Machine-learning estimates, not calculations

TiRu(100) on Sr2TiO4(001) | surrogate r2SCAN+rVV10 (remark: this method failed a lab check: work of separation) | interfacial work of separation 1.51 J/m2
Pnma Ni2Ge(001) on R-3m NaHoS2(0001) | surrogate r2SCAN+rVV10 (remark: this method failed a lab check: work of separation) | interfacial work of separation 0.86 J/m2
PtSn(10-10) on MoN(10-10) | surrogate r2SCAN+rVV10 | interfacial work of separation 1.74 J/m2
TaS2(0001) on MgAl2O4(110) | surrogate r2SCAN+rVV10 (remark: this method failed a lab check: work of separation) | interfacial work of separation 0.39 J/m2
P63/mmc MnBi(10-10) on P-3m1 Ba3MgNb2O9(11-20) | surrogate r2SCAN+rVV10 (remark: this method failed a lab check: work of separation) | interfacial work of separation 0.75 J/m2
KBr(001) covered by NiAl(110) | surrogate r2SCAN+rVV10 (remark: this method failed a lab check: a work of adhesion's change between two substrates) | interfacial work of separation 0.35 J/m2
Cmcm ZrSi2(010) on Im-3m Na(100) | surrogate r2SCAN+rVV10 | interfacial work of separation 1.2 J/m2
Imma BaAg2(011) on Fd-3m TiW(110) [bcc (110)] | surrogate r2SCAN+rVV10 | interfacial work of separation 1.91 J/m2
Mo2B(001) on ZnIn2Te4(100) | surrogate r2SCAN+rVV10 (remark: this method failed a lab check: work of separation) | interfacial work of separation 2.06 J/m2
RbTmO2(0001) on rhombohedral InSe(0001) | surrogate r2SCAN+rVV10 | interfacial work of separation 0.28 J/m2
BiGaO3(010) on PbF2(111) | surrogate r2SCAN+rVV10 | interfacial work of separation 0.32 J/m2
SrMg2N2(0001) on AuI(001) | surrogate r2SCAN+rVV10 | interfacial work of separation 0.34 J/m2
NbGe2(10-10) on Nb3B4(001) | surrogate r2SCAN+rVV10 | interfacial work of separation 3.9 J/m2
FeAl6(100) on TiH2(112) | surrogate r2SCAN+rVV10 | interfacial work of separation 1.98 J/m2
PrMg(100) on NbAs(001) | surrogate r2SCAN+rVV10 | interfacial work of separation 2.88 J/m2
Hf2S(0001) on TbN(100) | surrogate r2SCAN+rVV10 (remark: this method failed a lab check: work of separation) | interfacial work of separation 3.18 J/m2
K2PdCl4(100) on Ba2ZnN2(101) | surrogate r2SCAN+rVV10 | interfacial work of separation 0.69 J/m2
MoSi2(110) on Ta2C(0001) | surrogate r2SCAN+rVV10 | interfacial work of separation 5.03 J/m2
PbS(100) on CuCrO2(01-12) | surrogate r2SCAN+rVV10 | interfacial work of separation 0.72 J/m2
HoRh(111) on RbAu(110) | surrogate r2SCAN+rVV10 (remark: this method failed a lab check: work of separation) | interfacial work of separation 1.4 J/m2
ZrMo2(110) on Li2AgSb(110) | surrogate r2SCAN+rVV10 (remark: this method failed a lab check: work of separation) | interfacial work of separation 2.28 J/m2
P4/nmm BaHCl(001) on Fm-3m NaCl(100) | surrogate r2SCAN+rVV10 | interfacial work of separation 0.22 J/m2
Pm-3n V3Sb(110) on Pnnm FeP2(010) | surrogate r2SCAN+rVV10 (remark: this method failed a lab check: work of separation) | interfacial work of separation 5.11 J/m2
CaSO4(010) on Ba2NF(01-12) | surrogate r2SCAN+rVV10 | interfacial work of separation 0.29 J/m2